These calculated values have been blurred a little, so none is exact.

With the approximate r2SCAN+rVV10 with HSE06 band edges functional, the hole Schottky barrier for a NiSb(10-10)/ScAuSn(110) stack (remark: this method failed a lab check: a barrier's change between two metals on one substrate) works out to -0.53 eV.
We report the approximate r2SCAN upper bound to the energy barrier for 2D migration in the (2 0 -1) plane for migration of the bromine interstitial in θ-aluminum oxide (C2/m, q=-1) (remark: In r2SCAN a form with the displaced host atom further from the guest, or the host further rearranged, lies up to 0.5 eV below the lowest compact form) as 4.02 eV.
For a system consisting of C on N's site next to Si on N's site in beta-Si3N4 (P63/m), the approximate PBE0 metastable donor level (+/0) above E_v is about 1.14 eV.
Applied to the Tm2O2S(0001)/BaF2(111) heterointerface (remark: 4f levels left out), approximate r2SCAN+rVV10 with HSE06 band edges gives the CBO (Tm2O2S − BaF2) as -0.32 eV.
For the segregation energy from bulk Si of substitutional N on Ge or Si sites at the Si/Si0.75Ge0.25(001) heterointerface (1.66×10¹⁴ per cm²) (remark: another sort of site lies lower; the alloy is an ordered stand-in; a nearly equal site gives another shift), approximate r2SCAN yields about -0.07 eV.
For a tin–fluorine defect pair (Sn_Hf–F_i) in baddeleyite-type hafnia (remark: Sn_Hf–F_i can rearrange into a lower defect), the transition level (−/3−) above E_v at the approximate PBE0 level of theory is about 4.95 eV.
The metastable donor level (+/0) below E_c for an oxygen–oxygen defect pair (O_i–O_i) in 4H-silicon carbide, according to approximate HSE06, is 3.40 eV.
If you need the work per unit area to separate the interface without relaxation for a-Al2O3 with a crystalline WN overlayer, with 2 O/nm² at the interface (remark: a learned potential made the glass), approximate r2SCAN gives about 2.46 J/m².
Next is the Al0.5In0.5As/In0.625Al0.375As0.8125P0.1875 interface, strained to InP (001), where approximate HSE06 with spin–orbit coupling puts the CBO (In0.625Al0.375As0.8125P0.1875 − In0.5Al0.5As) at -0.18 eV.
System: Al on Si's site next to Si on C's site in 4H-SiC (P63mc) (remark: Al_Si–Si_C(+4) may not be converged); functional: approximate r2SCAN; transition level (4+/+) above E_v: about -0.18 eV.
For the Sb impurity in HCP Co at T = 600 K, approximate r2SCAN gives the ΔG_seg at grain boundaries as about -0.22 eV.
For a system consisting of interstitial B in the amorphous film of an a-Ti0.50(Si,Ge)0.50/Si0.5Ge0.5 contact (site 2, 3 Ti, 2 Ge and 4 Si neighbors, sample 16), the approximate r2SCAN (VASP, relaxed) shift in the Schottky barrier for electrons is 0.04 eV.
The approximate HSE06 functional places the association energy for neutral defects (isolated defects minus complex) for an oxygen–zirconium defect pair (O_N–Zr_Al) in wurtzite aluminum nitride (P63mc) at 1.28 eV.
